Estimated by a model fitted to DFT

crystal, functional, remark, work of separation [J/m²]
HfB2 (10-11) [P6/mmm] covered by W (110) [Im-3m], ML-r2SCAN+rVV10, -, 4.88
Fm-3m TbAs(100) on P63/mmc MoSe2(0001), ML-r2SCAN+rVV10, this method failed a lab check: work of separation, 0.42
Pr2O2Te (101) [I4/mmm] covered by GaS (0001) [P6_3/mmc], ML-r2SCAN+rVV10, -, 0.33
film of CuZn (110) on La2SiO5 (100), ML-r2SCAN+rVV10, this method failed a lab check: a work of adhesion's change between two substrates, 0.84
LaNi2 (110) [Fd-3m] covered by Ta6S (001) [C2/c], ML-r2SCAN+rVV10, -, 3.85
Pd(111) on B-ended MoB2(0001) (rhombohedral MoB2 structure), ML-r2SCAN+rVV10, "this method has passed no lab check, and failed one on pairs that react", 3.94
MgI2 (0001) [P-3m1] covered by RuAl (111) [Pm-3m], ML-r2SCAN+rVV10, this method failed a lab check: work of separation, 0.76
film of La (111) on CaO (001), ML-r2SCAN+rVV10, this method failed a lab check: a work of adhesion's change between two substrates, 0.84
I4/mmm VNi3(112) on I-42d CuInS2(101), ML-r2SCAN+rVV10, this method failed a lab check: work of separation, 2.46
TiN (100) [Fm-3m] covered by Fe3Si (100) [Fm-3m], ML-r2SCAN+rVV10, -, 3.13
B (10-11) [R-3m] covered by Ni (111) [Fm-3m], ML-r2SCAN+rVV10, this method failed a lab check: work of separation, 4.41
Y5Si3 (10-10) [P6_3/mcm] covered by ScSi (111) [Cmcm], ML-r2SCAN+rVV10, -, 2.44
Ti3AlC2 (0001) [P6_3/mmc] covered by Hf3Te2 (001) [I4/mmm], ML-r2SCAN+rVV10, -, 2.24
HfIr3 (100) [Pm-3m] covered by Ru5Si3 (010) [Pbam], ML-r2SCAN+rVV10, -, 5.02
NdSb (100) [Fm-3m] covered by SrSn (001) [Cmcm], ML-r2SCAN+rVV10, -, 0.84
GaN (111)B [F-43m] covered by AlInN2 (110) [Pmc2_1] [wurtzite (10-10)], ML-r2SCAN+rVV10, -, 2.94
Tb (0001) [P6_3/mmc] covered by Ru7B3 (0001) [P6_3mc], ML-r2SCAN+rVV10, -, 4.89
Si (110) [Fd-3m] covered by TlF (100) [Pbcm], ML-r2SCAN+rVV10, -, 0.38
Pd7Se4 (110) [P2_12_12] covered by Pt2Si (112) [I4/mmm], ML-r2SCAN+rVV10, -, 2.54
film of Cu (111) on Si2N2O (110), ML-r2SCAN+rVV10, this method failed its lab check, 1.67
Pm-3m CuAu3(111) on P4/mmm BaNb4O6(001), ML-r2SCAN+rVV10, -, 1.22
Nd (0001) [P6_3/mmc] covered by Ta2GaC (0001) [P6_3/mmc], ML-r2SCAN+rVV10, -, 3.28
Co2MnSi (110) [Fm-3m] covered by TiC (100) [Fm-3m], ML-r2SCAN+rVV10, -, 2.8
film of Al (001) on ZrSi (210), ML-r2SCAN+rVV10, "this method has passed no lab check, and failed one on pairs that react", 2.32
Pd (111) [Fm-3m] covered by NdHg (110) [Pm-3m], ML-r2SCAN+rVV10, -, 3.43
CuPN2 (110) [I-42d] covered by Ta6S (001) [C2/c], ML-r2SCAN+rVV10, this method failed a lab check: work of separation, 4.32
film of Pd (001) on Bi2O3 (−101), ML-r2SCAN+rVV10, this method failed a lab check: a work of adhesion's change between two substrates, 1.24
YGe (111) [Cmcm] covered by Cu (111) [Fm-3m], ML-r2SCAN+rVV10, -, 2.35
Bi2Se3 (0001) [R-3m] covered by SiO2 (100) [P4_32_12], ML-r2SCAN+rVV10, -, 0.8
film of Be (0001) on HfSi2 (111), ML-r2SCAN+rVV10, "this method has passed no lab check, and failed one on pairs that react", 2.23
BaMoO4 (112) [I4_1/a] covered by RbLuSe2 (0001) [R-3m], ML-r2SCAN+rVV10, -, 0.35
Pnma Sb2S3(101) on Pm-3m KMgF3(100), ML-r2SCAN+rVV10, -, 0.3